Estimates for ideal, clean interfaces

[estimated r2SCAN+rVV10] hexagonal Mg(0001)/hexagonal Ho(10-11) interface: work of separation = 1.74 J/m2
[estimated r2SCAN+rVV10] hexagonal WC(11-20)/rhombohedral SbI3(0001) interface (remark: this method failed a lab check: work of separation): work of separation = 1.11 J/m2
[estimated r2SCAN+rVV10] orthorhombic NbB(010)/tetragonal Bi2O2Te(101) interface (remark: this method failed a lab check: work of separation): work of separation = 2.84 J/m2
[estimated r2SCAN+rVV10] orthorhombic TaNi3(001)/cubic Cu3Au(100) interface: work of separation = 3.8 J/m2